ML estimates for known or invented materials (not simulated directly)

Y (0001)/MgWO4 (010)
functional: ML-r²SCAN+rVV10
remark: this method failed a lab check
work of separation: 2.09 J/m²

Ag6ZnIn3 in P21/m, (101) slab
functional: ML-DFT (r2SCAN)
adsorption energy of H2O by r2SCAN: -0.31 eV

Y7Bi3Ir8Rh10 in I4/mmm
functional: ML-DFT (r2SCAN)
plasma frequency: 3.01 eV

MnCo2B in Pnma, (100) slab
functional: ML-DFT (r2SCAN)
work function: 4.11 eV

HfGa3/N-terminated diamond (001) interface
functional: ML-r²SCAN with HSE06 band edges
remark: this method failed a lab check
electron barrier: 3.19 eV

MnThSe3 in Cmcm, point defect O_Se, at the chemical potential limit most favorable to the defect
functional: ML-r²SCAN+rVV10 with HSE06 band edges
remark: further charges may be stable
formation energy with Fermi level in mid gap: 1.34 eV

Zn0.75Mg0.25S0.125Se0.875/Zn0.75Mg0.25Se0.6875Te0.3125 on InP(001)
functional: ML-HSE06 + spin-orbit coupling
remark: this method failed a lab check
electron barrier from the first layer into the second: 0.11 eV

β-Al0.75In0.5Ga0.75O3–β-(Al0.75In0.25)2O3 heterointerface, coherently strained to (010)-oriented β-Al0.5In0.25Ga1.25O3
functional: an ML model of a dielectric-dependent hybrid + spin-orbit coupling
remark: this method failed a lab check
hole barrier from the first layer into the second: 0.28 eV

Rh2Sn/O-terminated diamond (001) interface
functional: ML-r²SCAN with HSE06 band edges
remark: this method failed a lab check
electron barrier: 2.88 eV

columbite nickel(II) niobate, (010) slab, from the bulk band edges
functional: ML-r²SCAN+U
ionization energy: 8.08 eV

CuScS2 (11-20)/Cu3NbSe4 (110) heterostructure
functional: ML-r²SCAN+rVV10 with HSE06 band edges
valence offset (film less substrate): 0.16 eV

La4Ti3SnO14 in R-3m, (10-17) slab
functional: ML-DFT (r2SCAN)
surface energy: 1.13 J/m2